# Learned estimates of DFT results for real and hypothetical materials (not calculations)

[ML-r²SCAN] monoclinic Zr2MnGa12Se2S4 [No. 8]: shear elastic modulus = 31 GPa
[ML-r²SCAN] Li3PbB8 [R-3m]: shear elastic modulus = 67 GPa
[ML-r²SCAN] monoclinic TmLu3O6 [No. 5]: shear elastic modulus = 74 GPa
[ML-r²SCAN] cubic MgCu4Zn [No. 216]: shear elastic modulus = 38 GPa